ML-r2SCAN with HSE06 band edges gives ReSi on BeTe(110) (remark: this method failed a lab check) an n-type SBH of 1.74 eV.